Rough figures, taken from calculations and perturbed at random.

The approximate r²SCAN number for the migration barrier (in all three dimensions) of interstitial P diffusion in zinc-blende BN (q=-1) (remark: The r2SCAN search in the smaller supercell gave a path whose top lies 0.3 eV above this path's highest saddle in that same cell) is 5.6 eV.
Checked the approximate r²SCAN segregation energy (from the interior of GaN) for interstitial Cl at the In$_{0.25}$Ga$_{0.75}$N/GaN(0001) interface (incorporated dose: 2.85x10^14 at/cm2) and got about -1.11 eV.
What does approximate r²SCAN give for the migration barrier (along [1 -1 0]) of interstitial Sb diffusion in rutile SnO$_{2}$ (q=+3)? about 2.10 eV.
For vacancy-mediated Zr diffusion on the Ni sublattice in fcc Ni, the activation energy of diffusion expected from approximate r²SCAN is 2.4 eV.
Note that the approximate r²SCAN metastable transition level above valence band (0/-1) for Al on Zr's site next to C on O's site in HfZrO4 (Pc, an ordered alloy) is 3.3 eV.
Approximate r²SCAN | vacancy-mediated Ag diffusion on the Al sublattice in fcc Al | vacancy formation energy | 1.0 eV
Modelling vacancy-mediated Zn diffusion on the Al sublattice in corundum Al$_{2}$O$_{3}$ (q=-4) (remark: The guest and the vacancy have formal charges of one sign, so they may repel, and be kept together only by the definition) with approximate r²SCAN, one finds that the top of the highest hop in which the guest moves is 1.98 eV.
With the approximate HSE functional, the migration barrier (in all three dimensions) for Si migration by the interstitial mechanism in C (Fd-3m, diamond-cubic, charge 0, unpaired electrons: 2) (remark: If the spin changes on the way, to 0 unpaired electrons, the barrier in r2SCAN could be as low as 4.75 eV; If the spin changes on the way, to 0 unpaired electrons, the barrier in HSE06 could be as low as 4.83 eV, or lower if opposite spins part) works out to 6.6 eV.
Estimated transition level above valence band (-1/-2) for the complex formed by Mg substituting for Si and S substituting for O (MgSi–SO) in low quartz (SiO$_{2}$) (approximate r²SCAN): 3.74 eV.
For the segregation energy per defect of Mo Σ5(310) GB + C_i (site 1, ×2 cell), approximate r²SCAN yields about -2.24 eV.
In approximate r²SCAN, the lowest energy found relative to the nearest pair (charge -2, 4.04 Å apart) associated with the complex formed by N substituting for O and Y substituting for Hf (NO–YHf) in ordered Hf$_{0.5}$Zr$_{0.5}$O$_{2}$ (Pc, ordered alloy structure) is about 0.12 eV.
